P-3m1 BaMg2As2(0001) on Fm-3m Cs2PbCl6(100) was studied in ML-r2SCAN+rVV10 (remark: this method failed a lab check), where its W_sep equals 0.37 J m⁻².

Pm-3m CsCl(100) on Fddd RuGa2(111) was studied in ML-r2SCAN+rVV10 (remark: this method failed a lab check), where its W_sep equals 0.38 J m⁻².

Within ML-r2SCAN+rVV10, cubic CaS(100) on cubic Al(111) (remark: this method failed a lab check) is found to have a W_sep of 0.66 J m⁻².

monoclinic LaNbO4(22-1) on tetragonal Th2N2Te(101), coincidence cell 2 was studied in ML-r2SCAN+rVV10 (remark: this method failed a lab check), where its W_sep equals 1.27 J m⁻².

P41212 SiO2(101) on R-3m Sr2NI(0001) was studied in ML-r2SCAN+rVV10 (remark: this method failed a lab check), where its W_sep equals 0.93 J m⁻².

cubic HfN(100) on orthorhombic P2O5(100) was studied in ML-r2SCAN+rVV10 (remark: this method failed a lab check), where its W_sep equals 0.74 J m⁻².

orthorhombic NaMgF3(001) on tetragonal HfGeO4(001), coincidence cell 2 was studied in ML-r2SCAN+rVV10 (remark: this method failed a lab check), where its W_sep equals 1.33 J m⁻².

Within ML-r2SCAN+rVV10, Fm-3m BaO(100) on Fm-3m Cu(110), fit 3 (remark: this method failed a lab check) is found to have a W_sep of 1.19 J m⁻².

cubic Al(100) on rhombohedral Ba3P2O8(0001) was studied in ML-r2SCAN+rVV10 (remark: this method failed a lab check), where its W_sep equals 0.30 J m⁻².

Within ML-r2SCAN+rVV10, P63/mmc Mg(10-10) on Cmcm CaTi2O4(001) (remark: this method failed a lab check) is found to have a W_sep of 1.35 J m⁻².

SiO2(001) [P41212] on trigonal Ta2N(11-2-1) was studied in ML-r2SCAN+rVV10 (remark: this method failed a lab check), where its W_sep equals 2.95 J m⁻².

Within ML-r2SCAN+rVV10, orthorhombic Cu3Sn(001) on trigonal ZrS2(0001) (remark: this method failed a lab check) is found to have a W_sep of 0.55 J m⁻².

tetragonal Zr2Ni(211) on cubic RbH(100) was studied in ML-r2SCAN+rVV10 (remark: this method failed a lab check), where its W_sep equals 0.99 J m⁻².

Within ML-r2SCAN+rVV10, trigonal CaZn2As2(10-11) on cubic Ge(110), coincidence cell 2 (remark: this method failed a lab check) is found to have a W_sep of 0.77 J m⁻².

Within ML-r2SCAN+rVV10, Fddd TiSi2(001) on P63/mmc MoSe2(0001) (remark: this method failed a lab check) is found to have a W_sep of 0.68 J m⁻².

Cmcm ScSi(010) on P-4m2 CdZnTe2(100) [zincblende (110)] was studied in ML-r2SCAN+rVV10 (remark: this method failed a lab check), where its W_sep equals 0.96 J m⁻².